# Output of a DFT surrogate for known or invented materials (not simulated directly)

| compound | space group | functional | remark | result |
|---|---|---|---|---|
| Sn3AuSb3Si2 | P-62m | ML-r²SCAN | - | formation energy per atom 0.14 eV/atom |
| YB12 on 3C-SiC(001) | - | ML-r²SCAN | - | interface energy per unit area 2.07 J m⁻² |
| trigonal KZnGaAl2P4 | P3m1, No. 156 | ML-G0W0 with spin-orbit coupling | - | estimated energy band gap 1.95 eV |
| InAs0.5625P0.4375/In0.375Al0.625As0.375Sb0.625 heterojunction (substrate: InP(110)) | - | ML-HSE06+SOC | this method failed a lab check | barrier height for holes going from the first layer to the second layer -0.52 eV |